Surrogate-model predictions

* Pm-3n Mo3Si(111) on P4/mmm TaRu(110): surrogate r²SCAN+rVV10 work of separation 4.73 J/m2
* Ni(111) on ZrO2(110) (polar orthorhombic hafnia structure): surrogate r²SCAN+rVV10 (remark: this method failed a lab check: a work of adhesion's change between two substrates) work of separation 1.78 J/m2
* P6/mmm NbB2(10-11) covered by C2/m NbSb2(20-1): surrogate r²SCAN+rVV10 work of separation 1.68 J/m2
* P6/mmm Li3N(10-10) covered by Pnma BiCuS2(001): surrogate r²SCAN+rVV10 work of separation 0.75 J/m2
* I4/mcm Mo2B(211) covered by Fm-3m Ca(100): surrogate r²SCAN+rVV10 work of separation 2.31 J/m2
* F-43m GaP(100) covered by Fm-3m InTe(100): surrogate r²SCAN+rVV10 (remark: this method failed a lab check: work of separation) work of separation 0.95 J/m2
* Fm-3m Cs2ZrCl6(100) covered by Pnma IrGe(001): surrogate r²SCAN+rVV10 (remark: this method failed a lab check: work of separation) work of separation 0.27 J/m2
* Pm-3m LuMg(100) covered by Pm-3n Nb3Au(100): surrogate r²SCAN+rVV10 work of separation 3.45 J/m2